Approximate values from a learned model for known or invented materials (not simulated directly).

- TlIO4 (I41/a), O vacancy: ML-DD-RSH-CAM (remark: further charges may be stable) transition level above valence band (+1/0) 1.6 eV
- strontium yttrium fluoride (SrYF5) (C2/c, No. 15), substitutional I on the F site (I_F): ML-HSE (remark: further charges may be stable) transition level above valence band (+1/0) 2.6 eV
- Cd2Cu4Sn4I15Br (P-42m), interstitial I: ML-DD-RSH-CAM (remark: further charges may be stable) transition level above valence band (+1/0) 1.1 eV
- KCuCdS2 (P2/c), Cd vacancy: ML-r²SCAN with HSE06 band edges (remark: further charges may be stable) transition level above valence band (+1/0) 0.2 eV